Throughout this document, values are a machine-learned model's estimates of what the named functional would produce, not calculations or measurements. Some random noise has been added.

Here the work of separation (relaxed separated slabs minus the joined interface, per unit area, with the impurity on its preferred side) for Mo(110) in contact with rutile-type SiO2(100) across an interface containing an amount of N equivalent to 0.60 ML (remark: not checked against measurements) is given by surrogate r2SCAN as 0.56 J/m².
The predicted interfacial dopant segregation energy for V3Si on SiGe(110) with a substitutional Te atom at the interface (remark: an idealized interface), using surrogate r2SCAN, is -2.1 eV.
We report the surrogate HSE06 neutral binding energy (referenced to the two isolated neutral defects, positive if pairing is favoured) for Cl substituting for Si as a nearest neighbour of W on the Si sublattice in Si (Fd-3m) as 2.6 eV.
For a layer of Pb(111) on a substrate of ZrO2(-111) (baddeleyite structure) with 7.5e14 Al atoms per square centimetre sandwiched between them (remark: not checked against measurements), the work of separation at the surrogate r2SCAN level of theory is 0.9 J/m².
What does surrogate r2SCAN give for the interface segregation energy (lowest-energy interface site minus semiconductor bulk site) of amorphous La0.6Sc0.4O1.5 on SiGe(001) with Cr at an interstitial site at the interface (remark: an idealized interface; a learned potential made the glass)? -0.3 eV.
The surrogate r2SCAN+rVV10 value of the relaxed work of adhesion for the RuAl(110)/orthorhombic perovskite-type YAlO3(100) stack with an amount of B equivalent to 0.17 ML between the layers (remark: this method failed a lab check: a work of adhesion's change between two substrates) is about 1.87 J/m2.
Next is the YPt2/Si(001) heterointerface hosting the Ru_i defect (remark: an idealized interface), where surrogate r2SCAN puts the segregation energy per atom (most stable interface position minus a position inside the semiconductor) at -2.2 eV.
Turning to Ti at an interstitial site in the interfacial region of amorphous In0.8Nb0.2O1.7/Si(001) (remark: an idealized interface; a learned potential made the glass), the surrogate r2SCAN segregation energy (negative when the best interface site is more stable than a site inside the semiconductor) amounts to about -1.8 eV.
For Pt(001) on PtCoO2(01-12) (delafossite structure) with Cl impurities at 2.9e14 cm⁻² where the two meet (remark: not checked against measurements), the surrogate r2SCAN work of separation (relaxed separated slabs minus the joined interface, per unit area, with the impurity on its preferred side) is 0.5 J/m2.
For a complex of the C_Ge substitutional defect and Al on the Ge sublattice at nearest-neighbour separation in germanium, we find the surrogate HSE06 neutral-pair binding energy (positive when the pair is more stable than its separate neutral parts) to be about 0.66 eV.
For Ti(0001) on Ga-ended 211 MAX-type Ti2GaC(0001) with an amount of Mn equivalent to 0.14 ML trapped beneath the film (remark: this method has passed no lab check, and failed one on pairs that react), the work of separation after relaxation at the surrogate r2SCAN+rVV10 level of theory is 4.12 J/m².
At the surrogate HSE06 level, the defect binding energy (pair and separate parts all uncharged, positive means bound) for the nearest-neighbour pair of the Sc_i defect and the Fe_i defect in Si (Fd-3m) is 1.4 eV.
Based on surrogate HSE06, the neutral-pair binding energy (positive when the pair is more stable than its separate neutral parts) for substitutional Te on the O site next to Ga occupying one Ti site in rutile TiO2 is estimated at 1.2 eV.
The work of adhesion (energy per area to part the interface into relaxed surfaces, leaving the impurity where the energy is lower) for Cr(110) on sinoite-type Si2N2O(010) with P impurities at 5.8e14 cm⁻² where the two meet (remark: this method failed its lab check), according to surrogate r2SCAN+rVV10, is 1.1 J/m².
Our surrogate HSE06 estimate of the pair binding strength (energy by which the neutral pair lies below its separate neutral constituents) for a complex of the Ni_Si substitutional defect and Cu at an interstitial site at nearest-neighbour separation in Si (Fd-3m) is 2.1 eV.
Surrogate r2SCAN best-site segregation energy for the Zr interstitial at the interface that SiGe(001) forms with VGe2 (remark: an idealized interface): -3.5 eV.
